Zn$_{0.25}$Mg$_{0.75}$S$_{0.4375}$Te$_{0.5625}$–CdS$_{0.0625}$Se$_{0.9375}$ heterointerface, strained to CdS$_{0.5625}$Se$_{0.4375}$ (001) | ML-HSE06+SOC (remark: this method failed a lab check) | valence-band offset (Zn$_{0.25}$Mg$_{0.75}$S$_{0.4375}$Te$_{0.5625}$ minus CdS$_{0.0625}$Se$_{0.9375}$) 0.19 eV
Ga$_2$Ca$_5$As$_6$ (space group #55) | ML-r2SCAN+rVV10 | κ$_L$ (avg., isotopically pure, 300 K, r2SCAN-BTE) 2.85 W/(m K)
CaF2-type NiSi$_2$ (111) on a K2NiF4-type Ba$_2$ZrS$_4$ (001) substrate | ML-r2SCAN+rVV10 with HSE06 band edges (remark: this method failed a lab check) | electron Schottky barrier -0.61 eV
(102)-oriented GaPtSe surface (space group #29) | ML-r²SCAN | work function φ 4.89 eV
BiSc$_5$Te$_4$ (space group #87), neutral tellurium vacancy, in the tellurium-rich limit | ML-r2SCAN+rVV10 | E$_f$ 3.65 eV
β-Al$_{0.25}$In$_{0.25}$Ga$_{1.5}$O$_3$–β-AlGaO$_3$ heterointerface, strained to β-Al$_{0.25}$In$_{0.25}$Ga$_{1.5}$O$_3$ (010) | an ML model of a dielectric-dependent hybrid+SOC (remark: this method failed a lab check) | conduction-band offset (β-AlGaO$_3$ minus β-Al$_{0.25}$In$_{0.25}$Ga$_{1.5}$O$_3$) 1.04 eV
2L-AgI | ML-r2SCAN+rVV10 (remark: this method failed a lab check) | energy per unit area required to separate the layers 0.240 J m⁻²
(001)-oriented PPd$_4$Pt$_3$Pb surface (space group #2) | an ML model of the study of adsorption in HSE06 (starting from r2SCAN's structures) | E$_{ad}$ of H using HSE06 -0.52 eV